* MoBe3N4 (Pmn21), vacancy-mediated beryllium self-diffusion, ion charge: 2, path: the easiest: ML-HSE06 on a learned potential's paths diffusion barrier 1.61 eV
* nickel trialuminide (NiAl3) (I4/mmm), aluminum diffusing interstitially, path: the easiest: ML-r2SCAN on a learned potential's paths diffusion barrier 0.32 eV
* PtSr2Ge2 (C2/m), vacancy-mediated strontium self-diffusion, path: the easiest: ML-r2SCAN on a learned potential's paths diffusion barrier 0.95 eV
* H12C10SN10 (P-1), vacancy-mediated sulfur self-diffusion, ion charge: -2, path: the easiest: ML-r2SCAN+rVV10 on a learned potential's paths diffusion barrier 1.07 eV
* Tb2(CN2)3 (R-3c), C migration by the vacancy mechanism, charge: 3, path: the easiest: ML-HSE06 on a learned potential's paths diffusion barrier 1.16 eV
* Nb2Rh3Zn (P4/mmm), Rh migration by the vacancy mechanism, path: the easiest: ML-r2SCAN on a learned potential's paths diffusion barrier 1.76 eV
* B2SbAs (P-4m2), B migration by the interstitial mechanism, charge: 3, path: the easiest: ML-HSE06 on a learned potential's paths diffusion barrier 0.66 eV
* GaAlAs2 (P-4m2), Al migration by the interstitial mechanism, charge: 3, path: the easiest: ML-HSE06 on a learned potential's paths diffusion barrier 1.01 eV
* Be3ZnSe4 (R3m), selenium diffusing interstitially, path: the easiest: ML-HSE06 on a learned potential's paths diffusion barrier 0.22 eV
* Al2ScB6 (Pbam), scandium diffusing interstitially, path: the easiest: ML-r2SCAN on a learned potential's paths diffusion barrier 1.38 eV
* NiIr2Ge (Fmmm), vacancy-mediated nickel self-diffusion, path: the easiest: ML-r2SCAN on a learned potential's paths diffusion barrier 1.86 eV
* AsP14S2 (Pc), vacancy-mediated phosphorus self-diffusion, ion charge: 3, path: the easiest: ML-HSE06 on a learned potential's paths diffusion barrier 0.72 eV
* HfTiAs2In (Amm2), As migration by the vacancy mechanism, path: the easiest: ML-r2SCAN on a learned potential's paths diffusion barrier 1.16 eV
* SrAu2 (P6/mmm), Au migration by the interstitial mechanism, path: the easiest: ML-r2SCAN on a learned potential's paths diffusion barrier 0.25 eV
* MoBa2O5 (Pnma), barium diffusing interstitially, ion charge: 1, path: the easiest: ML-r2SCAN on a learned potential's paths diffusion barrier 0.37 eV
* CdNd2O2Se2 (P42/nmc), vacancy-mediated selenium self-diffusion, ion charge: 2, path: the easiest: ML-r2SCAN+rVV10 on a learned potential's paths diffusion barrier 0.90 eV
* lanthanum monophosphide (LaP) (I41md), phosphorus diffusing interstitially, path: the easiest: ML-r2SCAN on a learned potential's paths diffusion barrier 0.67 eV
* CaSrBN2I (R3m), nitrogen diffusing interstitially, path: the easiest: ML-r2SCAN on a learned potential's paths diffusion barrier 0.86 eV
* palladium diantimonide (PdSb2) (Pnnm), palladium diffusing interstitially, path: the easiest: ML-r2SCAN on a learned potential's paths diffusion barrier 0.75 eV
* SrMgS2 (Cmcm), Sr migration by the vacancy mechanism, charge: 2, path: the easiest: ML-HSE06 on a learned potential's paths diffusion barrier 1.12 eV
* In3Sc2Y (P4/mmm), indium diffusing interstitially, path: the easiest: ML-r2SCAN on a learned potential's paths diffusion barrier 0.34 eV
* RuAl (Cmcm), Al migration by the vacancy mechanism, path: the easiest: ML-r2SCAN on a learned potential's paths diffusion barrier 0.94 eV
* trinickel phosphide (Ni3P) (P6322), phosphorus diffusing interstitially, path: the easiest: ML-r2SCAN on a learned potential's paths diffusion barrier 1.07 eV
* W2La3C6N6 (Pca21), vacancy-mediated lanthanum self-diffusion, ion charge: 2, path: the easiest: ML-HSE06 on a learned potential's paths diffusion barrier 2.20 eV